Co$_2$Bi$_6$S (space group P2$_1$/c) | ML-DFT (r2SCAN) | formation energy with SOC: 0.04 eV/atom